Machine-learning estimates, not calculations

When TiC (100)/Ta2Se (001) is calculated with estimated r2SCAN+rVV10, the work of separation is 0.53 J/m^2. When P-3m1 Ti2O(10-10) on Pmmn Ag3Sn(001) is calculated with estimated r2SCAN+rVV10, the work of separation is 3.45 J/m^2. We ran estimated r2SCAN+rVV10 on Pd16S7 (110)/MgAg (110) and found that its work of separation is 2.62 J/m^2. When Ti5Si3 (0001)/ε-GaSe (0001) is calculated with estimated r2SCAN+rVV10 (remark: this method failed a lab check: work of separation), the work of separation is 1.2 J/m^2.